# Approximate values from a learned model for possibly hypothetical materials (not calculations)

| crystal | symmetry | method | m_e* [m_0] |
|---|---|---|---|
| Mg3InP3 | Pnma | ML-r2SCAN+rVV10, without spin-orbit coupling, over all directions | 0.35 |
| K2Cu2As2Pb3O10 | P-1 | ML-DFT-r2SCAN | 2.41 |
| NaMgCdGaTe4 | C2/c | ML-r2SCAN+rVV10 | 0.30 |
| K2AgPF8 | P1 | ML-r2SCAN+rVV10 | 0.78 |